Estimates from a network trained on simulations for known or invented materials (not simulated directly).

ML-r2SCAN meta-GGA run on Be₃HgTe₄As₂Se₃ [P2₁] finished: hole effective mass = 0.66 mₑ
ML-r2SCAN+rVV10 run on cadmium lead chloride Cd₃Pb₂Cl₁₀ [R3̄m] finished: hole effective mass = 3.03 mₑ
ML-r2SCAN+rVV10 run on potassium sodium indium bromide KNaIn₂Br₈ [P1̄] finished: hole effective mass = 4.8 mₑ
ML-r2SCAN+rVV10 run on GaTeI [P21/c] finished: hole effective mass = 1.12 mₑ
ML-r2SCAN+rVV10 run on RbCu2TaTe4 [Ama2] finished: hole effective mass = 0.81 mₑ
ML-r2SCAN+rVV10 run on gallium thorium chloride Ga₂ThCl₆ [Pnnm] finished: hole effective mass = 1.70 mₑ
ML-r2SCAN+rVV10 run on cesium platinum selenide Cs₂Pt₃Se₄ [Fmmm] finished: hole effective mass = 1.18 mₑ
ML-r2SCAN meta-GGA run on Ag₄Sn₂TeSeO₁₂ [P1] finished: hole effective mass = 4.8 mₑ
ML-r2SCAN meta-GGA run on K₂MgCu₂O₈·2H₂O [C2/c] finished: hole effective mass = 7.4 mₑ
ML-r2SCAN+U+rVV10 run on Rb₂V₂CrSi₆Br₃ [P1] finished: hole effective mass = 1.60 mₑ
ML-r2SCAN meta-GGA run on rubidium aluminum fluoride Rb₂AlF₅ [P4/mmm] finished: hole effective mass = 6.9 mₑ
ML-r2SCAN meta-GGA run on barium bismuth fluoride BaBi₂F₈ [C2/m] finished: hole effective mass = 2.11 mₑ
ML-r2SCAN meta-GGA run on strontium zirconium fluoride SrZrF₆ [R3̄] finished: hole effective mass = 14.9 mₑ
ML-r2SCAN+rVV10 run on francium silver bismuth chloride Fr₂AgBiCl₆ [Fm3̄m] finished: hole effective mass = 0.48 mₑ
ML-r2SCAN+rVV10 run on La2MnSnSe5 [Cmc21] finished: hole effective mass = 0.94 mₑ
ML-r2SCAN meta-GGA run on Na2PuO2F4 [C2/m] finished: hole effective mass = 17.5 mₑ